Rough figures, taken from calculations and perturbed at random

Within approximate HSE06 hybrid DFT, the complex formed by beryllium replacing gallium and beryllium replacing gallium in beta-gallium(III) oxide (C2/m) (remark: the host may rearrange around Be_Ga–Be_Ga(+2); the host may rearrange around Be_Ga–Be_Ga(+1)) is found to have a transition level above valence band (+2/+1) of 0.79 eV. The complex formed by an oxygen vacancy and yttrium replacing aluminum in sapphire (aluminum oxide) was studied in approximate HSE06 hybrid DFT, where its binding energy (positive if they attract) (Y_Al(0) + v_O(+1) → Y_Al–v_O(+1)) equals 0.83 eV. Within approximate HSE06 hybrid DFT, the complex formed by scandium replacing silicon and beryllium replacing silicon in 4H-silicon carbide (remark: Be_Si–Sc_Si can rearrange into a lower defect) is found to have a transition level above valence band (0/-1) of 0.33 eV. The complex formed by a nitrogen vacancy and beryllium replacing aluminum in wurtzite aluminum nitride was studied in approximate HSE06 hybrid DFT, where its binding energy (positive if they attract) (between neutral defects) equals 5.2 eV. The complex formed by an indium vacancy and nitrogen replacing phosphorus in zincblende indium(III) phosphide was studied in approximate HSE06 hybrid DFT (remark: N_P–v_In(0) can rearrange into a lower defect; the host may rearrange around N_P–v_In(0); N_P–v_In can rearrange into a lower defect; v_In(0) can rearrange into a lower defect; the host may rearrange around v_In(0); v_In can rearrange into a lower defect), where its binding energy (positive if they attract) (between neutral defects) equals 0.07 eV. Interstitial O next to interstitial O in hexagonal La2O3 (P-3m1) was studied in approximate HSE06 hybrid DFT, where its binding energy (positive if they attract) (O_i(-2) + O_i(0) → O_i–O_i(-2)) equals 0.03 eV. Within approximate r2SCAN meta-GGA, migration of the molybdenum interstitial in polar orthorhombic hafnia (Pca2_1) (doubly positive) (remark: If the spin changes on the way, to 2 unpaired electrons, the barrier in r2SCAN could be as low as 2.79 eV; If the spin changes on the way, to 2 unpaired electrons, the barrier in HSE06 could be as low as 2.98 eV) is found to have a migration barrier (along [1 0 0]) of 3.43 eV. S on O's site in α-quartz GeO2 (P3121) was studied in approximate HSE06 hybrid DFT (remark: the host may rearrange around S_O(+2)), where its transition level above valence band (+2/+1) equals 1.35 eV. Within approximate r2SCAN meta-GGA, migration of the palladium interstitial in orthorhombic disilicon dinitride oxide (Cmc2_1) (singly positive, unpaired electrons: 1) is found to have a migration barrier (along [0 0 1]) of 0.41 eV. Within approximate r2SCAN meta-GGA, Ge migration by the vacancy mechanism in TiO2 (P42/mnm) (rutile, on Ti's site, paired with a vacancy of Ti, charge -4) is found to have a migration barrier (along [0 0 1]) of 1.68 eV. Within approximate HSE06 hybrid DFT, the complex formed by substitutional boron and substitutional arsenic in diamond-cubic germanium (Fd-3m) is found to have a binding energy (positive if they attract) (Fermi level at the valence band's top) of 0.22 eV. The complex formed by tin replacing gallium and carbon replacing gallium in wurtzite gallium(III) nitride (P6_3mc) was studied in approximate HSE06 hybrid DFT, where its binding energy (positive if they attract) (C_Ga(+1) + Sn_Ga(+1) + 2 e⁻ → C_Ga–Sn_Ga(0)) equals 2.29 eV.